Surrogate-model predictions

* ZnTe, N on interstitial sites in charge state +1, zinc-blende: ML-r2SCAN energy barrier for diffusion (excluding formation) 0.76 eV
* GaN (P63mc), As hopping via vacancies, wurtzite, on Ga's site, paired with a vacancy of Ga, charge -1: surrogate r2SCAN kinetic barrier to long-range diffusion 3.02 eV
* LiTaO3, Br on the O site paired with a O vacancy carrying total charge +1, rhombohedral: estimated r2SCAN kinetic barrier to long-range diffusion 3.29 eV
* TiN, Cu(N) diffusing via V(N), rock-salt: surrogate r2SCAN migration energy 3.28 eV
* rutile TiO2, Ge interstitial in charge state 0: ML-estimated r2SCAN migration barrier 0.84 eV
* polar orthorhombic HfO2, 0 state of interstitially diffusing S: ML-predicted r2SCAN migration barrier 0.98 eV
* hcp Ru, F on the Ru site paired with a Ru vacancy: estimated r2SCAN kinetic barrier to long-range diffusion 1.46 eV
* zinc-blende AlAs, Au interstitial in charge state +1: ML-estimated r2SCAN kinetic barrier to long-range diffusion 0.47 eV
* Si (Fd-3m), +2 state of the Ni_Si–V_Si complex, diamond-cubic: surrogate HSE06 rate-limiting migration barrier 1.4 eV
* Cu2O, Zn interstitial in the +2 charge state, cuprite: ML-r2SCAN kinetic barrier to long-range diffusion 0.32 eV
* ZrO2, mobile interstitial Al in charge state +1, monoclinic: ML-r2SCAN diffusion barrier 2.56 eV
* SrTiO3 (I4/mcm), Ni_int carrying total charge +2, tetragonal: ML-estimated r2SCAN migration enthalpy 1.99 eV
* HfSiO4, Se_O–V_O complex, q = +2, zircon-type: ML-predicted r2SCAN kinetic barrier to long-range diffusion 3.03 eV
* CaF2 (Fm-3m), vacancy-mediated N_F (V_F partner) carrying total charge -1, fluorite-type: ML-estimated r2SCAN migration barrier 1.42 eV
* bixbyite In2O3, interstitial Re atom in charge state +4: ML-predicted r2SCAN hopping barrier for long-range diffusion 1.8 eV
* ZrSiO4 (I41/amd), migration of interstitial C, zircon-type, charge +4: ML-predicted r2SCAN kinetic barrier to long-range diffusion 1.92 eV
* zinc-blende CdTe, Ge(i)(+2): estimated r2SCAN migration barrier 0.77 eV
* ordered zinc-blende Si0.5Ge0.5, migration of the vanadium interstitial, neutral charge state: ML-estimated hybrid DFT (HSE06) migration barrier 1.5 eV
* zinc-blende GaP, O interstitial carrying total charge -2: ML-estimated HSE06 kinetic barrier to long-range diffusion 1.79 eV
* ZnSe, Co(i)(+3), zinc-blende: ML-r2SCAN diffusion barrier 1.03 eV
* BeO (P63mc), 0 state of Be-site Ge with an adjacent Be vacancy, wurtzite: ML-estimated r2SCAN hopping barrier for long-range diffusion 2.38 eV
* SnO2 (P42/mnm), W_int, q = +1, rutile: ML-r2SCAN migration barrier 1.37 eV
* α-Al2O3, Pt atom at an interstitial site with charge +1: ML-estimated HSE06 migration barrier 1.87 eV
* Cu (Fm-3m), Cu-site P with an adjacent Cu vacancy, fcc: ML-predicted r2SCAN migration barrier 0.9 eV